Calculated results with some random noise added

4H-SiC, defect pair of Cl at the C position and vanadium at the Si position by approximate HSE → pairing energy for Cl(C)¹⁺ + vanadium(Si)¹⁻ ⇌ (Cl(C)-vanadium(Si))⁰ (isolated defects minus complex) 1.53 eV
polar orthorhombic HfO2, Mg at a Hf site next to substitutional Mg on the Hf sublattice by approximate HSE06 (remark: Mg_Hf–Mg_Hf(-4) may not be converged) → binding energy associated with Mg_Hf(-2) + Mg_Hf(-2) → Mg_Hf–Mg_Hf(-4) -0.75 eV